Estimated by a model fitted to DFT

Within ML-estimated HSE06, a Mn_i interstitial beside sulfur replacing a germanium atom in germanium is found to have a binding energy of the neutral pair of 1.31 eV.